Estimates for ideal, clean interfaces

body-centered cubic V(110) deposited on tetragonal InGaSb2(100) [zincblende (110)] was studied in surrogate r²SCAN+rVV10 (remark: this method failed a lab check: work of separation), where its W_sep equals 2.41 J m⁻².

Within surrogate r²SCAN+rVV10, cubic TaIr3(100) deposited on B2 PrHg(111) is found to have a W_sep of 3.76 J m⁻².

Within surrogate r²SCAN+rVV10, hexagonal Ru(10-10) deposited on rhombohedral RbLuSe2(10-14) (remark: this method failed a lab check: work of separation) is found to have a W_sep of 1.81 J m⁻².

cubic BaZrO3(110) deposited on rhombohedral BaTiO3(11-20) was studied in surrogate r²SCAN+rVV10, where its W_sep equals 3 J m⁻².

Within surrogate r²SCAN+rVV10, polar orthorhombic ZrO2(100) deposited on monoclinic TiS3(001) is found to have a W_sep of 0.33 J m⁻².

Within surrogate r²SCAN+rVV10, hexagonal Sr(10-10) deposited on orthorhombic Ca2SnO4(010) (remark: this method failed a lab check: work of separation) is found to have a W_sep of 2.77 J m⁻².

rock-salt NbN(100) deposited on orthorhombic Na2PtO2(010) was studied in surrogate r²SCAN+rVV10 (remark: this method failed a lab check: work of separation), where its W_sep equals 1.46 J m⁻².

Within surrogate r²SCAN+rVV10, L12 NbRh3(100) deposited on hexagonal Tm(10-10) is found to have a W_sep of 4.46 J m⁻².

cubic LaRu2(111) deposited on α-Li2O(111) was studied in surrogate r²SCAN+rVV10 (remark: this method failed a lab check: work of separation), where its W_sep equals 0.96 J m⁻².

Within surrogate r²SCAN+rVV10, W5Si3-type V5Si3(110) deposited on tetragonal Ca4As2O(001) (remark: this method failed a lab check: work of separation) is found to have a W_sep of 1.45 J m⁻².

Within surrogate r²SCAN+rVV10, orthorhombic HfSi2(010) deposited on bcc Cr(111) is found to have a W_sep of 4.17 J m⁻².

B2 SmRh(100) deposited on tetragonal Ti5Si4(001) was studied in surrogate r²SCAN+rVV10, where its W_sep equals 4.58 J m⁻².